Surrogate-model predictions for possibly hypothetical materials (not simulated directly)

We ran ML-r2SCAN on Ga₂₂As₃₈Sb₄₀ glass (remark: a learned potential made the glass) and found that its static dielectric constant is 26.2.
When F-43m CdS(100) on Fd-3m Si(110) is calculated with ML-r²SCAN+rVV10 (remark: this method failed a lab check), the work of separation is 1.71 J/m².
When a neutral Ge vacancy defect in erbium aluminum silver germanide ErAlAg₁₂Ge₄ (space group Cmcm) (Ge-rich growth conditions) is calculated with ML-r2SCAN, the formation energy is 0.65 eV.
We ran ML-r2SCAN on a V₃Ir/3C-SiC (001) Schottky junction and found that its interface energy is 2.20 J/m².
We ran ML-r2SCAN on a neutral O vacancy defect in cubic antiperovskite Ca₃SiO (O-rich growth conditions) and found that its formation energy is 7.36 eV.
When the potassium bismuth indium sulfide K₃Bi₂InS₆ (space group P-3m1) is calculated with ML-HSE06 with spin-orbit coupling, the predicted band gap is 1.93 eV.
When the (201) surface of GaTi6N3 (space group P21/m) is calculated with ML-r2SCAN, the surface energy is 1.85 J/m².
We ran ML-r²SCAN+rVV10 on PdIn₂SiSe₆ (space group P3) and found that its formation energy is -0.52 eV per atom.